1. a-Ta₂O₅–PbO (41.8 mol% Ta₂O₅, 58.2 mol% PbO): ML-r²SCAN+rVV10 (remark: a learned potential made the glass) formation energy -2.6 eV/atom
2. Nb₂Ni₉Ga in #123: ML-r²SCAN estimated band gap 0.0 eV
3. Sr₈CrNb₁₅O₄₈ (011) surface in #1, from the bulk band edges: ML-r²SCAN+rVV10 ionization energy 6.5 eV
4. InSe (0001) [P6̄m2]/tetragonal SnO₂ (100): ML-r²SCAN+rVV10 with HSE06 band edges valence offset (film less substrate) 3.1 eV
5. TaFeAs in #216: ML-r²SCAN electronic permittivity 20
6. amorphous Zn58In18Hf14B10 oxide: ML-r²SCAN (remark: a learned potential made the glass) static dielectric constant 14
7. MnCo₃ in #123: ML-r²SCAN shear modulus 107 GPa
8. Ge with a P₀.₉Al₀.₁O₂.₄ overlayer: ML-r²SCAN with hybrid band edges (remark: a learned potential made the glass; this method failed a lab check) electron barrier 4.6 eV